Compound	Space group	Case	Functional	Remark	Ionization potential [eV]
(111) Ga₃InDy₄O₁₂ surface	Ia-3, cubic	from the bulk band edges	ML-r²SCAN	4f levels left out	6.66
Cu2HgSnS4	I-42m	(101) surface, from the bulk band edges	ML-HSE	-	5.72